ML estimates for real and hypothetical materials

| Crystal | Space group | System | Method | Remark | Result |
|---|---|---|---|---|---|
| Zn2Si2SbAs3 | C2 | Tb on Zn's site | ML-HSE | further charges may be stable; 4f levels left out | transition level ε(-1/0) measured from the VBM 1.35 eV |
| In4V4CaBa7O24 | R-3 | - | ML-HSE | - | estimated band gap Eg 3.85 eV |
| ordered La2In0.5Ga0.5 (001) surface | C2/m | - | ML-r²SCAN | - | surface formation energy 0.77 J/m^2 |
| Eu3SnO (europium tin oxide) | Pm-3m | - | ML-r²SCAN | - | bulk modulus 53 GPa |
| RuO2(101) (P4_2/mnm)/BiVO4(010) (C2/c) | - | - | ML-r2SCAN+rVV10 | this method failed a lab check | work of separation per unit area 1.64 J/m^2 |
| ZrSiO4(100) (I4_1/amd)/Ge2Sb2Te5(0001) (P-3m1) | - | - | ML-r2SCAN+rVV10 | this method failed a lab check | work of separation per unit area 0.33 J/m^2 |
| VNi2Bi | P4/nmm | - | ML-r2SCAN+rVV10 | - | enthalpy of formation -0.05 eV atom⁻¹ |
| Ce(111) in contact with VC(110) | - | - | ML-r2SCAN+rVV10 | this method failed a lab check | interface separation energy 4.49 J/m^2 |
| a-(Ta2O5)0.429(TiO2)0.413(La2O3)0.159 | - | - | ML-r2SCAN with HSE06's shift | a learned potential made the glass; this method failed a lab check | estimated Tauc-plot optical bandgap 4.44 eV |
| CaGa2O4 | P21 | - | ML-HSEsol | - | enthalpy of formation -2.39 eV atom⁻¹ |
| W(110) on CaWO4(112) (scheelite structure) | - | - | ML-r2SCAN+rVV10 with HSE06 band edges | - | n-type SBH 1.26 eV |
| a-(SnO2)0.73(ZnO)0.11(HfO2)0.11(SiO2)0.05 | - | - | ML-r2SCAN+rVV10 | a learned potential made the glass | gravimetric density 6.63 g/cm³ |
| Sr4SiTeSe | I2_12_12_1 | - | ML-r²SCAN | - | hole mass 1.01 mₑ |
| Ti4OTe3 | Cm | - | ML-r²SCAN | - | mean linear CTE at 300 K 12.9 ×10⁻⁶ K⁻¹ |
| Ga2CdSe3S | P1 | - | ML-r2SCAN+rVV10 | - | estimated band gap Eg 2.02 eV |
| intermetallic HfAuAl5 | P4/mmm | - | ML-r²SCAN | - | estimated band gap Eg 0.00 eV |
| B2MnGa (112) surface | I4/mmm | - | ML-r²SCAN | - | DFT-r2SCAN adsorption energy of atomic carbon 2.72 eV |
| PrK2SbS4 | C2 | germanium substituting for antimony (GeSb), under the most favorable growth conditions for the defect | ML-r2SCAN with HSE06 band edges | further charges may be stable | formation energy with the Fermi level at midgap 0.59 eV |
| amorphous Si42La30Al28 oxide | - | - | ML-r²SCAN | a learned potential made the glass | low-frequency dielectric constant 10.8 |
| RbFeNiS3 (rubidium iron nickel sulfide) | P2_1/m | - | ML-HSE | - | estimated band gap Eg 1.76 eV |
| BiInS3 (bismuth indium sulfide) | P2_1/m | cobalt substituting for indium (CoIn) | ML-r2SCAN+rVV10 with HSE06 band edges | further charges may be stable | transition level ε(-1/0) measured from the VBM 0.96 eV |
| MgZrN2 (magnesium zirconium nitride) | I4_1/amd | phosphorus substituting for nitrogen (PN) | ML-r2SCAN with HSE06 band edges | further charges may be stable | transition level ε(0/+1) measured from the VBM 0.52 eV |
| Ni67Zr29W4 amorphous alloy (at.%) | - | - | ML-r²SCAN | a learned potential made the glass | formation energy -0.27 eV atom⁻¹ |
| In4As3Te | I-42m | - | ML-r²SCAN | - | modulus of rigidity 11.9 GPa |
| Na5UPa2O11 (sodium uranium protactinium oxide) | P-3m1 | - | ML-r²SCAN | - | bulk modulus 79 GPa |
| intermetallic Sc3PtGa3 | Imm2 | - | ML-r²SCAN | - | estimated band gap Eg 0.00 eV |
| Cmcm YGe(111) on R-3m Cs2O(0001) | - | - | ML-r2SCAN+rVV10 with HSE06 band edges | this method failed a lab check | n-type SBH 1.65 eV |
| a-Si0.75Al0.25O0.899N0.651 | - | - | ML-r²SCAN | a learned potential made the glass | low-frequency dielectric constant 6.85 |
| Ni5Zn2B2 (nickel zinc boride) | Cmce | (510) surface | ML-r²SCAN | - | work function 4.89 eV |
| TiCuIr2Al2 | P3m1 | - | ML-r2SCAN, from the Fermi surface | - | ⟨ωp⟩ 3.69 eV |
| monolayer GeSe on Mo(111) | - | - | ML-r2SCAN+rVV10 with HSE06 band edges | this method failed a lab check | n-type SBH 1.04 eV |
| In(101) on CuAlO2(01−12) (delafossite structure) | - | - | ML-r2SCAN+rVV10 | this method failed a lab check | interface separation energy 0.68 J/m^2 |